Machine-learning estimates, not calculations

Within ML-r2SCAN+rVV10, the interface between gold(001) and orthorhombic perovskite-type lanthanum gallate (120) (remark: this method failed a lab check: a work of adhesion's change between two substrates) is found to have a work of separation of 0.89 J/m². an I4/mcm dizirconium silicide (101)/I-42d silver aluminum selenide (101) stack was studied in ML-r2SCAN+rVV10 (remark: this method failed a lab check: work of separation), where its work of separation equals 2.03 J/m². P4/mmm MnPt(001) on P4/mmm CoPt(100) was studied in ML-r2SCAN+rVV10, where its work of separation equals 4.58 J/m². Within ML-r2SCAN+rVV10, P6/mmm YCu5(11-21) on P63mc CdSe(10-10) (remark: this method failed a lab check: work of separation) is found to have a work of separation of 1.43 J/m². Within ML-r2SCAN+rVV10, the interface between sodium(110) and rock salt-type hafnium carbide (110) (remark: this method has passed no lab check, and failed one on pairs that react) is found to have a work of separation of 1.63 J/m². a Pm-3m YPd₃(111)/P2₁ HZO(001) [ferroelectric hafnia (100)] stack was studied in ML-r2SCAN+rVV10 (remark: this method failed a lab check: work of separation), where its work of separation equals 1.67 J/m². a P6₂22 tantalum digermanide (10-10)/P2₁3 osmium monosilicide (110) stack was studied in ML-r2SCAN+rVV10 (remark: this method failed a lab check: work of separation), where its work of separation equals 3.55 J/m². Within ML-r2SCAN+rVV10, a P-6m2 tungsten mononitride (10-10)/Fm-3m Co₂MnSn(110) stack is found to have a work of separation of 2.42 J/m². a Pm-3m LaMg(111)/Pm-3m SmRh(110) stack was studied in ML-r2SCAN+rVV10, where its work of separation equals 2.15 J/m². Within ML-r2SCAN+rVV10, a Pm-3m TiRu(110)/P6₃/m Nb₃Te₄(10-10) stack is found to have a work of separation of 2.07 J/m². Within ML-r2SCAN+rVV10, a Fm-3m scandium monoselenide (100)/R-3m sodium yttrium sulfide (10-14) stack (remark: this method failed a lab check: work of separation) is found to have a work of separation of 1.19 J/m². the interface between palladium(111) and antifluorite-type sodium oxide (110) was studied in ML-r2SCAN+rVV10 (remark: this method failed a lab check: a work of adhesion's change between two substrates), where its work of separation equals 1.24 J/m². La(001) on NiSi(111) (MnP structure) was studied in ML-r2SCAN+rVV10 (remark: this method has passed no lab check, and failed one on pairs that react), where its work of separation equals 2.92 J/m². Within ML-r2SCAN+rVV10, a R-3m KNdS₂(10-14)/P-4m2 CdZnTe₂(112) [zincblende (110)] stack is found to have a work of separation of 0.41 J/m². Within ML-r2SCAN+rVV10, a Fm-3m erbium arsenide (100)/Pa-3 palladium diarsenide (110) stack is found to have a work of separation of 1.25 J/m². the interface between rhenium(0001) and Li-ended γ-LiAlO2-type lithium aluminate (101) was studied in ML-r2SCAN+rVV10 (remark: this method failed a lab check: a work of adhesion's change between two substrates), where its work of separation equals 0.75 J/m². Pm-3m CoAl(111) on Pm-3n V3Sb(111) was studied in ML-r2SCAN+rVV10, where its work of separation equals 5.69 J/m². the interface between CuPd(110) and lithium niobate-type lithium niobate (11−20) was studied in ML-r2SCAN+rVV10 (remark: this method failed a lab check: a work of adhesion's change between two substrates), where its work of separation equals 0.94 J/m². Within ML-r2SCAN+rVV10, a P4/nmm TaMoN(001)/Pm-3m HfIr₃(100) stack is found to have a work of separation of 3.35 J/m². a P4₂/mnm magnesium antimonate (001)/Ibam Ba₂ZnAs₂(010) stack was studied in ML-r2SCAN+rVV10, where its work of separation equals 2.18 J/m². a Pm-3m ThRh₃(100)/Pa-3 zinc diselenide (100) stack was studied in ML-r2SCAN+rVV10 (remark: this method failed a lab check: work of separation), where its work of separation equals 3.25 J/m². Within ML-r2SCAN+rVV10, Fm-3m TiN(100) on R-3m LiRhO2(0001) (remark: this method failed a lab check: work of separation) is found to have a work of separation of 0.89 J/m². a F-43m indium phosphide (100)/P3₁21 barium zincate (01-12) stack was studied in ML-r2SCAN+rVV10, where its work of separation equals 1.24 J/m². Im-3m W(110) on Pbcn Mo2C(111) was studied in ML-r2SCAN+rVV10, where its work of separation equals 5.04 J/m². an Im-3m radium(110)/P6₃/mmc potassium antimonide (0001) stack was studied in ML-r2SCAN+rVV10 (remark: this method failed a lab check: work of separation), where its work of separation equals 0.28 J/m². a R-3m RbErS₂(0001)/I-42d cadmium tin phosphide (110) stack was studied in ML-r2SCAN+rVV10, where its work of separation equals 0.24 J/m². an I-4 Ti₃Ge(101)/P6₃/mmc trititanium aluminide (0001) stack was studied in ML-r2SCAN+rVV10, where its work of separation equals 3.79 J/m². Within ML-r2SCAN+rVV10, an I4/mcm diiron boride (101)/P6₃/mmc lutetium(0001) stack is found to have a work of separation of 3.8 J/m². Within ML-r2SCAN+rVV10, I41/amd MoB(001) on Fm-3m SrTe(100) (remark: this method failed a lab check: work of separation) is found to have a work of separation of 0.88 J/m². a P6/mmm CoSn(0001)/P2₁/c Pt₅Se₄(001) stack was studied in ML-r2SCAN+rVV10, where its work of separation equals 2.02 J/m². Within ML-r2SCAN+rVV10, Ag(001) on Ga-ended Ti2GaC(0001) (211 MAX structure) (remark: this method has passed no lab check, and failed one on pairs that react) is found to have a work of separation of 2.14 J/m². Within ML-r2SCAN+rVV10, the interface between antimony(0001) and C49-type zirconium disilicide (001) (remark: this method has passed no lab check, and failed one on pairs that react) is found to have a work of separation of 0.82 J/m².